Cu6GaGe in P-6m2 | ML-r2SCAN | resistivity times mean free path along best axis: 8 ×10⁻¹⁶ Ω m²
ScCoSi in #38 | ML-r2SCAN | resistivity times mean free path along best axis: 20 ×10⁻¹⁶ Ω m²
LaIn6 in #125 | ML-r2SCAN | resistivity times mean free path along best axis: 26 ×10⁻¹⁶ Ω m²
Ir2RhNi in P4mm | ML-r2SCAN | resistivity times mean free path along best axis: 5.2 ×10⁻¹⁶ Ω m²
AlZrTe3 in #160 | ML-r2SCAN | resistivity times mean free path along best axis: 25 ×10⁻¹⁶ Ω m²
Zr4BiS2 in #63 | ML-r2SCAN+rVV10 | resistivity times mean free path along best axis: 19 ×10⁻¹⁶ Ω m²
U2N2Ti in #71 | ML-r2SCAN | resistivity times mean free path along best axis: 15 ×10⁻¹⁶ Ω m²
ZnPt2Bi2 in #12 | ML-r2SCAN | resistivity times mean free path along best axis: 13 ×10⁻¹⁶ Ω m²
ZrAlGe in #129 | ML-r2SCAN | resistivity times mean free path along best axis: 14 ×10⁻¹⁶ Ω m²
Hf2Zr2Zn3 in C2/m | ML-r2SCAN | resistivity times mean free path along best axis: 19 ×10⁻¹⁶ Ω m²
Y2NiPt3Ga4 in P-4m2 | ML-r2SCAN | resistivity times mean free path along best axis: 10 ×10⁻¹⁶ Ω m²
Ca3Ru2Ag in P4/mmm | ML-r2SCAN | resistivity times mean free path along best axis: 11 ×10⁻¹⁶ Ω m²
PoFeMn2 in #63 | ML-r2SCAN | resistivity times mean free path along best axis: 22 ×10⁻¹⁶ Ω m²
ScFeGa2 in P21/c | ML-r2SCAN | resistivity times mean free path along best axis: 34 ×10⁻¹⁶ Ω m²
Nb4Zn2Ga7Ag5 in Pmmm | ML-r2SCAN | resistivity times mean free path along best axis: 16 ×10⁻¹⁶ Ω m²
Sr2MnGa15Cu in #166 | ML-r2SCAN | resistivity times mean free path along best axis: 18 ×10⁻¹⁶ Ω m²
Na2Ca3TlSb6 in #15 | ML-r2SCAN+rVV10 | resistivity times mean free path along best axis: 30 ×10⁻¹⁶ Ω m²
Hf2Zr4Ag2Te4Au3 in #127 | ML-r2SCAN | resistivity times mean free path along best axis: 20 ×10⁻¹⁶ Ω m²
Ba4Tl4InGaPt2 in #1 | ML-r2SCAN+rVV10 | resistivity times mean free path along best axis: 26 ×10⁻¹⁶ Ω m²
Y6NiSb2 in P-62m | ML-r2SCAN | resistivity times mean free path along best axis: 18 ×10⁻¹⁶ Ω m²
Sr4MgSbO8 in #65 | ML-r2SCAN | resistivity times mean free path along best axis: 48 ×10⁻¹⁶ Ω m²
Sc6GeP2 in #14 | ML-r2SCAN | resistivity times mean free path along best axis: 32 ×10⁻¹⁶ Ω m²
TiRhB4 in #55 | ML-r2SCAN | resistivity times mean free path along best axis: 14 ×10⁻¹⁶ Ω m²
VAu2Pt3 in P21/m | ML-r2SCAN | resistivity times mean free path along best axis: 12 ×10⁻¹⁶ Ω m²
CaNi3In2 in #191 | ML-r2SCAN | resistivity times mean free path along best axis: 8 ×10⁻¹⁶ Ω m²
BaRu2P2 in #15 | ML-r2SCAN | resistivity times mean free path along best axis: 24 ×10⁻¹⁶ Ω m²
Y2AgAu3 in #69 | ML-r2SCAN | resistivity times mean free path along best axis: 11 ×10⁻¹⁶ Ω m²
OHf4Pd15 in P4/mmm | ML-r2SCAN | resistivity times mean free path along best axis: 35 ×10⁻¹⁶ Ω m²
ScCrSbAs in #164 | ML-r2SCAN | resistivity times mean free path along best axis: 28 ×10⁻¹⁶ Ω m²
ScMg2Si2 in #127 | ML-r2SCAN | resistivity times mean free path along best axis: 16 ×10⁻¹⁶ Ω m²
MgCoCuZn2As3 in #12 | ML-r2SCAN+rVV10 | resistivity times mean free path along best axis: 30 ×10⁻¹⁶ Ω m²
Ca3Mg5Pt6 in #71 | ML-r2SCAN | resistivity times mean free path along best axis: 18 ×10⁻¹⁶ Ω m²